Values estimated by a neural network for possibly hypothetical materials (not first-principles results)

- Ga2AsSb(001)–Er3Si5 interface: ML-DFT (r2SCAN) areal energy density of the interface 0.17 J/m²
- VO(H2PO4)2 in P4/ncc, No. 130, at T = 300 K: ML-r2SCAN+U lattice thermal conductivity without isotope scattering 2.64 W/(m·K)
- scheelite-type NaNdMo2O8, O self-interstitial: ML-hybrid DFT (HSE06) (remark: further charges may be stable; 4f levels left out) transition level ε(+1/0) measured from the VBM 1.30 eV
- SnAs2O6 in Cc, No. 9: ML-hybrid DFT (HSE06) estimated band gap 4.02 eV
- V8InSnSe16 in R3m, No. 160: ML-hybrid DFT (HSE06) estimated band gap 0.64 eV
- Ca3Al2Pb2SiO12 in I4_122, No. 98: ML-DFT (r2SCAN) incompressibility 139 GPa
- CaBiZnVO6 in P1, No. 1, temperature: 300: ML-DFT (r2SCAN) r2SCAN-BTE orientationally averaged lattice thermal conductivity at 300 K in the isotopically pure limit 1.57 W/(m·K)
- Ca9Sb3Bi2 in P-3m1, No. 164: ML-r2SCAN+rVV10 ωp 1.51 eV
- SnNbSe2 in P6_3/mmc, No. 194: ML-DFT (r2SCAN) ωp 3.89 eV
- Mg2Zn2TeSe3 in C2, (101) surface, from the bulk band edges: ML-hybrid DFT (HSE06) IP 6.35 eV
- Ba2MgInS4 in I-42m, No. 121: ML-DFT (r2SCAN) elastic shear modulus 19.4 GPa
- (001) Er2Mo2N3 surface in C2/m, No. 12: ML-RPBE RPBE ΔE_ads(*N) -0.80 eV
- glassy Si82H8N6C4 (density 2.167 g/cm³): ML-r2SCAN+rVV10 (remark: a learned potential made the glass) energy of formation ΔEf 0.17 eV atom⁻¹
- Lu2Ni2O7 in Imma, No. 74: ML-r2SCAN+U enthalpy of formation -2.20 eV atom⁻¹
- Ti4MnPt5 in Pmmm: ML-DFT (r2SCAN) enthalpy of formation -0.93 eV atom⁻¹
- SeSi in P-1: ML-r2SCAN+rVV10 effective mass of electrons 0.42 m₀